Within ML-r2SCAN+rVV10, face-centered cubic Ag (111) on an orthorhombic Nb3B4 (011) substrate is found to have a closest atomic contact across the interface of 2.31 Å.
foordite SnNb2O6 (100) on a perovskite CaSnO3 (010) substrate was studied in ML-r2SCAN+rVV10, where its closest atomic contact across the interface equals 2.06 Å.